Surrogate-model predictions

- Fm-3m Cu(111) on Pna21 MgGeN2(100): estimated r²SCAN+rVV10 (remark: this method failed a lab check: work of separation) ideal work of separation (W_sep) 2 J m-2
- monoclinic LaNbO4(110) on an orthorhombic BiNbO4(110) substrate: estimated r²SCAN+rVV10 ideal work of separation (W_sep) 1.2 J m-2